ML-r2SCAN gives Ba2NdO5Sc (P21) a valence-band hole effective mass of 4.6 m_e. ML-r²SCAN+rVV10 predicts that Br11Fr4InMgRb2 (C2/c) has a valence-band hole effective mass of 5.9 m_e.